Every entry in this file is a machine-learned estimate of what the listed functional would return, not a calculated or measured result. Some random noise has been added.

System: the Ir(111)/wolframite-type MgWO4(010) interface after the addition of N at a coverage of 0.75 ML (remark: this method failed a lab check: a work of adhesion's change between two substrates); functional: surrogate r2SCAN+rVV10; relaxed separation energy per unit area: 0.4 J m-2.
For Cl_N-Cr_i in h-boron nitride (P63/mmc, No. 194), surrogate HSE06 gives the E_bind for neutral defects (energy released on pairing) as 2.7 eV.
Entry for Mg_Al–Ti_i in rhombohedral perovskite LaAlO3: surrogate HSE06 binding energy E_b (neutral pair from neutral constituents, > 0 is attractive) = about 4.8 eV.
The surrogate HSE06 result for the binding energy of the complex (neutral pair from neutral constituents, energy cost of separating the pair) of interstitial Cr next to interstitial Mo in C (Fd-3m) is about 4.2 eV.
For the relaxed separation work (lower of the values for leaving the impurity on the film or on the substrate) for the Cr(110)/MnP-type NiGe(210) interface after the addition of 12.0 atoms/nm² of Cl (remark: not checked against measurements), the surrogate r2SCAN value is 0.0 J m-2.
